| Crystal | Space group | Theory | net magnetic moment μ [μ_B/atom] |
|---|---|---|---|
| Te4IrPd7Pb4 | P4/nbm | ML-r2SCAN+rVV10 | 0.000 |